Learned estimates of DFT results (not calculations):

Crystal & Space group & System & Theory & Remark & Result \\
\hline
SrF₂ (111) on an InTaO₄ (010) substrate & - & - & ML-r²SCAN+rVV10 with HSE06 band edges & - & conduction band discontinuity ΔE_c (positive if higher in SrF₂) 1.44 eV \\
tetragonal Ag₃EuCa₂O₂F₆ & I4₁/amd & - & ML-r2SCAN meta-GGA & - & averaged LO-phonon energy E_LO 40.5 meV \\
cubic SnMo₇W₂₄ & Fm3̄m & - & ML-r2SCAN meta-GGA & - & unscreened free-carrier plasma energy ħω_p 4.90 eV \\
orthorhombic GaZr₃N & Cmcm & - & ML-r2SCAN meta-GGA & - & stiffness matrix element C44 92.5 GPa \\
K5GeAs3 & Pnma & - & ML-r²SCAN shifted to the HSE06 gap & - & direct absorption onset at α = 1 μm⁻¹ 1.48 eV \\
BaCaMo2O8 & I-4m2 & - & ML-r2SCAN meta-GGA & - & maximum longitudinal g coefficient 18 mV m/N \\
triclinic ordered Sr₀.₅Ca₀.₅Ta₂Ge₄O₁₄ & P1 & - & ML-HSE06 hybrid DFT & - & estimated lowest direct bandgap 5.41 eV \\
orthorhombic InIr₂Sn₂Ge₃ & Fmmm & - & ML-r2SCAN meta-GGA & - & 400–700 nm absorption cross section per volume of a sphere in water in the small-particle limit 10.9 μm²/μm³ \\
Ag6Os2PtCl18 & P-4 & - & ML-r²SCAN+rVV10 & - & electron effective mass in the ab plane 9.9 m_e \\
orthorhombic NpK₄SeO₃F₉ & Pnnm & - & ML-r2SCAN meta-GGA & - & minimum lattice thermal conductivity 0.584 W m-1 K-1 \\
Y3TeSe & P21/m & - & ML-r2SCAN meta-GGA & - & maximum ρλ over the transport axes 58 ×10⁻¹⁶ Ω m² \\
cubic ordered Ga₀.₂₅Al₀.₇₅N & P4̄3m & gold on the nitrogen site, optimal growth conditions for forming the defect & ML-r²SCAN with HSE06 band edges & further charges may be stable & formation energy at the VBM for charge state 0 6.05 eV \\
trigonal AlZr₄La₂Si & P3̄m1 & - & ML-r2SCAN meta-GGA & - & ρ_calc 5.85 g/cm^3 \\
triclinic SnZnSrSe₄ & P1̄ & - & ML-r2SCAN meta-GGA & - & first-order pressure coefficient of the electronic gap -8 meV/GPa \\
orthorhombic Ge₆Mn₂Bi & Immm & - & ML-r2SCAN meta-GGA & - & largest on-site spin moment (sphere-integrated) 2.96 μ_B \\
orthorhombic TmAgTe₂ & Cmc2₁ & - & ML-r²SCAN shifted to the HSE06 gap + spin-orbit coupling & - & direct absorption onset at α = 10 μm⁻¹ 2.36 eV \\
RuCl3F & Pmma & - & ML-HSE06 hybrid DFT & - & estimated lowest direct bandgap 2.12 eV \\
orthorhombic Sr₃Y₄Si₄Ag & Imm2 & - & ML-r2SCAN meta-GGA & - & magnetic moment per atom 0.057 Bohr magnetons per atom \\
La5In12NiPt8Rh & P4/nmm & - & ML-r2SCAN meta-GGA & - & root-mean-square Fermi velocity 4.63 ×10⁵ m/s \\
monoclinic SbAsSe₃ & P2₁/m & - & ML-r²SCAN shifted to the HSE06 gap + spin-orbit coupling & - & RI at 589 nm 4.53 \\
Co4Te3S & R3m & - & ML-r²SCAN+rVV10 and r²SCAN & - & stiffness matrix element C12 24 GPa \\
Fe3IrPt2 & P4/mmm & - & ML-r2SCAN meta-GGA & - & maximum plasma frequency 4.22 eV \\
Cs2Mg3Br8 & C2/m & - & ML-r²SCAN+rVV10 & - & valence-band density-of-states effective mass 7.3 m_e \\
rhombohedral ScMn₂BiO₆ & R3 & - & ML-r²SCAN+U & - & gap to the next-higher conduction band in the same spin channel 0.97 eV \\
InAs/In0.8125Al0.1875As on AlSb(001) & - & - & ML-HSE06 + spin-orbit coupling & - & estimated E_g(In₀.₈₁₂₅Al₀.₁₈₇₅As) 0.447 eV \\
AlN (101̄0)/Sr₂B₂O₅ (001) interface & - & - & ML-r²SCAN+rVV10 & - & interface dipole 2.18 eV \\
rhombohedral TiPd₃O₈ & R3̄m & - & ML-r2SCAN meta-GGA & - & h⁺ polaron binding energy 128 meV \\
YPS4 & P-1 & - & ML-r²SCAN + spin-orbit coupling & - & α (VB spin splitting) 0.0000 eV Å \\
rhombohedral Ag₆IrMg₁₂ & R3̄ & - & ML-r2SCAN meta-GGA & - & ρ_0λ along the best axis 15.4 ×10⁻¹⁶ Ω m² \\
K2PdBr4Cl2 & C2/m & - & ML-r²SCAN+rVV10 shifted to the HSE06 gap & - & zero-frequency electronic refractive index 2.31 \\
orthorhombic MgSr₃Te₄ & Cmmm & - & ML-r²SCAN+rVV10 & - & phonon contribution to the Helmholtz free energy (T = 50 K) 17.6 meV/atom \\
hexagonal Sr₆PSb₂ & P6̄2m & - & ML-r²SCAN+rVV10 & - & Debye temperature (Θ_D) 213 K \\